Estimated by a model fitted to DFT

ML-HSE06 run on bulk hexagonal BN, complex of beryllium in place of one boron atom and a copper atom at an interstitial site (remark: shallow levels aren't counted) finished: CBM-referenced depth of ε(0/-2) = 0.26 eV
estimated HSE06 run on monoclinic HfO2, single Y atom replacing Hf and the In_Hf substitutional defect on neighbouring sites finished: neutral binding energy = 1.06 eV
ML-predicted r2SCAN run on orthorhombic Si2N2O, +2 state of interstitially diffusing Sn finished: activation energy for migration = 0.92 eV
surrogate hybrid DFT (HSE06) run on alpha-Al2O3, substitutional boron on the aluminum site next to a vanadium interstitial (remark: shallow levels aren't counted) finished: E(1+/0) - E_VBM = 5.78 eV
surrogate HSE06 run on HfZrO4 (Pc), nearest-neighbour configuration of one Br atom in place of a host O atom and Ti on the Hf sublattice, an ordered alloy finished: binding energy of the -3 complex = 0.48 eV
ML-estimated HSE06 run on α-quartz SiO2, C on O's site next to Cd on Si's site (remark: shallow levels aren't counted) finished: thermodynamic charge transition level (+1/0) from the valence band = 3.61 eV
estimated r2SCAN run on Ga2O3 (C2/m), Pd interstitial carrying total charge +4, β-phase finished: migration barrier = 1.47 eV
ML-estimated HSE06 run on silicon, nearest-neighbor pair of a Co atom at an interstitial site and substitutional Ag on the Si sublattice finished: binding energy (positive if they attract) (Fermi level at the conduction band's bottom) = 1.37 eV
ML-predicted r2SCAN meta-GGA run on SiC (#216), vanadium hopping between interstitial positions, 3C, charge state 0 finished: migration barrier = 2.02 eV
estimated HSE06 run on zinc-blende GaAs (F-43m), nearest-neighbor pair of Mg replacing a Ga atom and a Ge_Ga substitution finished: binding energy (positive if they attract) (Ge_Ga(+1) + Mg_Ga(-1) → Ge_Ga–Mg_Ga(0)) = 0.29 eV
ML-r2SCAN run on AlN (P63mc), selenium hopping via vacancies, wurtzite, on N's site, paired with a vacancy of N, charge -2 finished: migration barrier = 4.93 eV
estimated HSE06 run on bixbyite In2O3, extra, interstitial Be atom next to a Na_i interstitial finished: binding energy with the Fermi level at mid-gap = -0.56 eV
estimated HSE06 run on zinc-blende SiGe, In_Si-K_Ge complex, an ordered alloy (remark: shallow levels aren't counted) finished: -1/-2 charge-state transition energy above the VBM = 0.81 eV
surrogate HSE06 run on rutile SnO2, complex of a Sb_Sn substitution and a Zr atom occupying a Sn site finished: defect-pair binding energy for Sb_Sn(+1) + Zr_Sn(0) → Sb_Sn–Zr_Sn(+1) = 0.08 eV
ML-predicted HSE06 run on InGaZnO4 (P2/m), Ag substituting for In in the first coordination shell of a single Mn interstitial, an ordered alloy finished: stabilization energy of the pair in Ag_In(-1) + Mn_i(+3) → Ag_In–Mn_i(+2) = 2.86 eV
ML-predicted HSE06 run on litharge-type SnO, extra, interstitial Be atom beside a C atom occupying an O site finished: binding energy at E_F = mid-gap = 0.5 eV
ML-estimated HSE06 run on monoclinic ZrO2, Be at a site normally held by Zr adjacent to substitutional Ca on the Zr site (remark: shallow levels aren't counted) finished: transition level above valence band (-1/-2) = 1.42 eV
estimated HSE06 run on hafnon (HfSiO4), complex of Ti at a site normally held by Hf and Mg on the Hf sublattice at nearest-neighbour separation (remark: shallow levels aren't counted) finished: location of ε(-1/-2) above the valence band edge = 1.04 eV
ML-estimated HSE06 run on rutile TiO2 (P42/mnm), missing oxygen atom paired with an extra, interstitial beryllium atom (remark: shallow levels aren't counted) finished: E(+2/+1) − E_VBM = 3.01 eV
estimated HSE06 run on β-Si3N4, complex of substitutional Ba on the Si sublattice and O replacing a N atom finished: pair binding energy at total charge -1 = 3.25 eV
ML-HSE06 run on wurtzite GaN, V_N-Na_i pair (remark: shallow levels aren't counted) finished: depth of the +2/+1 level below the CBM = 0.8 eV
estimated r2SCAN run on ZnTe (F-43m), migration of interstitial Br, zinc-blende, charge +1 finished: activation energy for migration = 0.59 eV
estimated HSE06 run on cuprite (Cu2O), substitutional Hf on the Cu sublattice next to W at a Cu site finished: binding energy for Hf_Cu(+1) + W_Cu(+1) → Hf_Cu–W_Cu(+2) = -0.3 eV
ML-estimated HSE06 run on zinc-blende AlAs, Be_Al-Zn_Al pair finished: association energy for Be_Al(-1) + Zn_Al(-1) → Be_Al–Zn_Al(-2) = -0.37 eV